Surrogate-model predictions

crystal & symmetry & case & functional & remark & result \\
\hline
monoclinic O$_{2}$Zr & P2$_{1}$/c & O-La pair ($\mathrm{O_{i}}$–$\mathrm{La_{Zr}}$) & ML-estimated HSE & - & association energy (positive = bound) for ($\mathrm{La_{Zr}}$-$\mathrm{O_{i}}$)′ formed from $\mathrm{La_{Zr}}$′ + $\mathrm{O_{i}}^{×}$ 0.49 eV \\
corundum (Al$_{2}$O$_{3}$) & - & vacancy-B pair ($\mathrm{V_{Al}}$–$\mathrm{B_{Al}}$) & surrogate HSE & - & association energy (positive = bound) for ($\mathrm{B_{Al}}$-$\mathrm{V_{Al}}$)$^{•••}$ formed from $\mathrm{B_{Al}}^{•}$ + $\mathrm{V_{Al}}^{••}$ 0.38 eV \\
O$_{2}$Si & P3$_{2}$21 & migration of the Se interstitial, α-quartz, q=+2 & ML-predicted r²SCAN & - & migration barrier 0.67 eV \\
baddeleyite-type HfO$_{2}$ & - & Nb-Hf pair ($\mathrm{Nb_{Hf}}$–$\mathrm{Hf_{O}}$) & ML-HSE & - & association energy (positive = bound) for ($\mathrm{Hf_{O}}$-$\mathrm{Nb_{Hf}}$)′′′ formed from $\mathrm{Hf_{O}}$′′ + $\mathrm{Nb_{Hf}}$′ 1.08 eV \\
CSi & P6$_{3}$mc & Sn–vacancy pair moving on the Si sublattice, 4H, q=+2 & ML-estimated r²SCAN & - & migration barrier 6.61 eV \\
sphalerite TeZn & - & Si-F pair ($\mathrm{Si_{Te}}$–$\mathrm{F_{Te}}$) & ML-HSE & shallow levels aren't counted & (−3/−1) level's depth below the conduction band minimum 0.21 eV \\
alpha-quartz GeO$_{2}$ & - & Be-vacancy pair ($\mathrm{Be_{i}}$–$\mathrm{V_{O}}$) & ML-HSE & - & association energy (positive = bound) for Fermi level at the host's own trapped hole's level -1.72 eV \\
diamond cubic Si & - & Cr-N pair ($\mathrm{Cr_{i}}$–$\mathrm{N_{Si}}$) & estimated HSE & - & association energy (positive = bound) for ($\mathrm{N_{Si}}$-$\mathrm{Cr_{i}}$)$^{×}$ formed from $\mathrm{N_{Si}}$′ + $\mathrm{Cr_{i}}^{•}$ 1.89 eV \\